Surrogate-model predictions

## hexagonal La₂O₃, interstitial barium (Baᵢ) diffusion, charge state +2
ML-predicted HSE results
migration barrier: 1.32 eV

## theta-Al₂O₃ (C2/m, monoclinic), pair made of a sulfur substitutional on oxygen and a zinc substitutional on aluminum
surrogate HSE results
remark: shallow levels aren't counted
transition level ε(+1/+3) measured from the VBM: 0.98 eV